{"compound": "BaMg2Al2N4", "space_group": "#83", "method": "ML-r2SCAN", "elastic modulus [GPa]": 216}
{"compound": "C15H14BrFO3", "space_group": "#2", "method": "ML-r2SCAN+rVV10", "predicted min. direct gap [eV]": 3.2}